Machine-learning estimates, not calculations

Within ML-r²SCAN+rVV10, cubic PbS(110) with a cubic LiZnN(110) overlayer is found to have a separation work of 0.98 J m-2.
I4/mcm Hf2Si(101) on Pm-3m LaMg(100) was studied in ML-r²SCAN+rVV10, where its separation work equals 2.23 J m-2.